YFeZnSi2 (space group I-4m2) by ML-r2SCAN → d ln M/d ln V 1.4
TlS2F3 (space group Cmcm) by ML-r²SCAN+rVV10 → estimated slope of Eg versus the natural logarithm of volume 2.4 eV